Values estimated by a neural network

amorphous Bi2O3-Na2O (molar ratio 55:45)
functional: ML-r2SCAN+rVV10
remark: a learned potential made the glass
mean number of nearest neighbours around a cation: 4.61

amorphous In0.64Sr0.36O0.52N0.54
functional: ML-r2SCAN+rVV10
remark: a learned potential made the glass
mean number of nearest neighbours around a cation: 5.05

amorphous Y2O3-MgO-SnO2-Ga2O3 (molar ratio 44:26.9:23.9:5.2)
functional: ML-r2SCAN+rVV10
remark: a learned potential made the glass
mean number of nearest neighbours around a cation: 5.80

amorphous P0.53Si0.47O1.68N0.39
functional: ML-r2SCAN+rVV10
remark: a learned potential made the glass
mean number of nearest neighbours around a cation: 4.02

amorphous Si0.93Mg0.07O1.79N0.09
functional: ML-r2SCAN+rVV10
remark: a learned potential made the glass
mean number of nearest neighbours around a cation: 4.02

amorphous Hf0.82Si0.18O1.56N0.3
functional: ML-r2SCAN+rVV10
remark: a learned potential made the glass
mean number of nearest neighbours around a cation: 5.82

amorphous Al71Si16Lu13 oxide
functional: ML-r2SCAN+rVV10
remark: a learned potential made the glass
mean number of nearest neighbours around a cation: 4.68

amorphous Zr0.75Ti0.25O1.29N0.48
functional: ML-r2SCAN+rVV10
remark: a learned potential made the glass
mean number of nearest neighbours around a cation: 6.04

amorphous SrO/Y2O3-doped SiO2 (11.6 mol% SrO and 5.3 mol% Y2O3)
functional: ML-r2SCAN+rVV10
remark: a learned potential made the glass
mean number of nearest neighbours around a cation: 4.49

amorphous Sn56Ga23Zn21 oxide
functional: ML-r2SCAN+rVV10
remark: a learned potential made the glass
mean number of nearest neighbours around a cation: 5.32

amorphous Si87Al13 oxynitride with 88% N
functional: ML-r2SCAN+rVV10
remark: a learned potential made the glass
mean number of nearest neighbours around a cation: 4.03

amorphous In58Zn25Ga14Ge3 oxide
functional: ML-r2SCAN+rVV10
remark: a learned potential made the glass
mean number of nearest neighbours around a cation: 5.10